A fitted model's guesses

ML-DFT (r2SCAN) predicts that monoclinic Fe15Hf7Yb2C18 (space group C2/m) has an elastic constant C33 of 344 GPa.

ML-DFT (r2SCAN) gives monoclinic Co2Al5TiY5 (space group C2/c) an elastic constant C33 of 128 GPa.

ML-DFT (r2SCAN) predicts that orthorhombic ZrSc3 (space group Immm) has an elastic constant C33 of 113 GPa.

ML-DFT (r2SCAN) gives orthorhombic Rh4CrMo (space group Amm2) an elastic constant C33 of 434 GPa.

ML-DFT (r2SCAN) gives triclinic Ho2Pb2O7 (space group P1) an elastic constant C33 of 226 GPa.

ML-r2SCAN+rVV10 predicts that tetragonal MnBa2Te2F2 (space group P-4m2) has an elastic constant C33 of 54 GPa.

ML-DFT (r2SCAN) gives Y8Sn5Sb (space group I-4) an elastic constant C33 of 116 GPa.

ML-DFT (r2SCAN) gives monoclinic Ga2InSc8 (space group C2/m) an elastic constant C33 of 119 GPa.